Formula, Space group, Theory, Result
C15H20N2O, P1, ML-r2SCAN, optical dielectric constant calculated with r2SCAN 2.64
Bi2O2(TeO3), P1, ML-r2SCAN, optical dielectric constant calculated with r2SCAN 5.38
Tl3CuIn4Se8, P21/m, ML-r²SCAN and r²SCAN+rVV10, ion-clamped dielectric constant 11.0
Pb2MnSnO6, Fm-3m, ML-HSE06, ion-clamped dielectric constant 6.42
Nb2Al14Ge7O38, Pnma, ML-r2SCAN, optical dielectric constant calculated with r2SCAN 3.54
CsNaO, P213, ML-HSE06, ion-clamped dielectric constant 3.39
Cu2InF9, C2, ML-r²SCAN+U and PBEsol+U, ion-clamped dielectric constant 4.18
B2Ti2O7, C2/m, ML-HSE06, ion-clamped dielectric constant 4.45
SrMg2P2, I-42d, ML-r2SCAN, ion-clamped dielectric constant 6.94
C4H6N7Ba, P21, ML-r²SCAN and r²SCAN+rVV10, ion-clamped dielectric constant 2.93
GeMn2FeO6, R3, ML-HSE06, ion-clamped dielectric constant 5.91
C12H18O5, P-1, ML-r2SCAN, optical dielectric constant calculated with r2SCAN 2.49
SnS, P3m1, ML-HSE06, ion-clamped dielectric constant 9.3
hexagonal cerium phosphate, -, ML-r²SCAN+U and HSE06, ion-clamped dielectric constant 2.87
AgNi(SO4)F·2H2O, P21/m, ML-HSE06, ion-clamped dielectric constant 2.67
Ba3La6GeS13, C2, ML-HSE06, ion-clamped dielectric constant 5.88